* scandium trihydride (ScH₃) [#185]: ML-r²SCAN stiffness coefficient c13 32 GPa
* Sr₂Pt₇In₁₂ [#174]: ML-r²SCAN volume-normalised absorption cross-section of a small spherical particle in water over 400–700 nm 18.1 μm²/μm³
* Cmce BaSiN₂(010)/P3₂21 SiO₂(101̄0) stack, fit 2: ML-r2SCAN+rVV10 dipole-induced potential shift at the interface -4.13 eV
* Mg₉Be₄SiMo₃N₁₆ [#6]: ML-r²SCAN magnetisation μ0M 0.006 T